Surrogate-model predictions

Within estimated r2SCAN, Co migration by the interstitial mechanism in ZrO2 in P21/c (monoclinic, charge +2) is found to have a migration barrier of 3.2 eV.